Machine-learning estimates for materials that may not exist (not calculations).

an ML model of the study of a defect (r2SCAN, against HSE06's band edges) run on Ti3SnO8 (space group Immm), Al on Ti's site (remark: further charges may be stable) finished: ΔHf of the defect at EF = E_VBM + Eg/2 in its most favorable growth limit = 0.34 eV
an ML model of the study of a defect (r2SCAN, against HSE06's band edges) run on Cu4Si4As4SeS3 (space group Pm), interstitial F (remark: further charges may be stable) finished: ΔHf of the defect at EF = E_VBM + Eg/2 in its most favorable growth limit = 1.52 eV